monoclinic Ho₃Lu₂Sb₅S₂₀ [Cm, #8] / ML-r2SCAN / modulus of elasticity in shear: 18.5 GPa
Al (aluminum), isolated Rh impurity / ML-r2SCAN / dissolution energy from the elemental solute: -2.19 eV
monoclinic Ca₉NiTe₄Se₈ [P2₁, #4] / ML-r²SCAN+rVV10 / modulus of elasticity in shear: 24.8 GPa
TlPbCl3 [Pnma] / ML-r2SCAN / modulus of elasticity in shear: 7.8 GPa
interface of Ge₀.₄₀₆₂₅Si₀.₅₉₃₇₅ with Ge₀.₁₂₅Si₀.₈₇₅ on a (001) Si₀.₇₅Ge₀.₂₅ substrate / ML-HSE06+SOC (remark: this method failed a lab check) / barrier height for electrons going from Si₀.₅₉₃₇₅Ge₀.₄₀₆₂₅ to Si₀.₈₇₅Ge₀.₁₂₅: -0.19 eV
amorphous In50Hf26Ti24 oxide / ML-r²SCAN+rVV10 (remark: a learned potential made the glass) / energy of formation from the elements: -2.76 eV atom⁻¹
Fm-3m ThO2(111) on P-4m2 InGaSb2(100) [zincblende (110)] / ML-r²SCAN+rVV10 with HSE06 band edges / barrier height for holes going from ThO₂ to InGaSb₂: -3.30 eV
yttrium(0001)/Pt-terminated delafossite-type PtCoO₂(0001) stack / ML-r²SCAN+rVV10 (remark: this method failed a lab check) / ideal work of separation (W_sep): 5.63 J/m²
tetragonal ZrY₃P₂ [I4mm, #107], one zirconium and one yttrium atom with their lattice sites swapped, charge: 0 / ML-r2SCAN / formation energy of a close antisite pair: 0.33 eV
KEuCr2O8 [C2/m] / ML-r2SCAN / bulk elastic modulus: 32.3 GPa
Pnma Ca2GeO4(100) on P-4m2 Ga2AsP(001) [zincblende (100)] / ML-r²SCAN+rVV10 with HSE06 band edges / barrier height for holes going from Ca₂GeO₄ to Ga₂AsP: -3.39 eV
orthorhombic InGaP₂O₈ [C222₁, #20] / ML-r2SCAN / CBM effective mass: 0.52 mₑ
amorphous Ge₄Si₁₀Se₄₆S₄₀ / ML-r²SCAN+D3 (remark: a learned potential made the glass) / estimated Eg excluding tail states: 2.03 eV
interface of potassium tantalate with barium stannate on a (001) PrScO₃ substrate / an ML model of a dielectric-dependent hybrid+SOC (remark: this method failed a lab check) / barrier height for electrons going from KTaO₃ to BaSnO₃: -0.51 eV
amorphous Al₀.₅₄Ge₀.₄₆O₁.₂₃₇N₀.₃₂₉ / ML-r2SCAN (remark: a learned potential made the glass) / form. energy: -2.25 eV atom⁻¹
Si in Co at 600 K / ML-r2SCAN / free energy of solute segregation to grain boundaries: -0.29 eV
tetragonal Ba₂HfCaCu [P4/mmm, #123] / ML-r2SCAN / E_f: 0.15 eV atom⁻¹
amorphous 46Al₂O₃·33Sc₂O₃·21La₂O₃ / ML-HSE06 (remark: a learned potential made the glass) / estimated band gap Eg including band-tail states: 5.26 eV
monoclinic Rb₃Hg₂PdF₁₈ [C2, #5] / ML-r2SCAN / CBM effective mass: 19.6 mₑ
SiS [P4/nmm] / ML-r²SCAN+rVV10 / CBM effective mass: 0.238 mₑ
hexagonal Ti₃FeAg₃Si₂ [P6̄2m, #189] / ML-r2SCAN / E_f: -0.22 eV atom⁻¹
tetragonal OSe [P4₂/mbc, #135] / ML-r2SCAN / static dielectric constant: 9.5
interface of Ga₀.₈₁₂₅In₀.₁₈₇₅Sb with CdSe₀.₅S₀.₅ on a (001) ZnTe substrate / ML-HSE06+SOC (remark: this method failed a lab check) / barrier height for electrons going from In₀.₁₈₇₅Ga₀.₈₁₂₅Sb to CdS₀.₅Se₀.₅: -0.53 eV
orthorhombic Ac₂NpO₆ [Pnnm, #58] / ML-r2SCAN / electronic part of the relative permittivity (εel): 4.14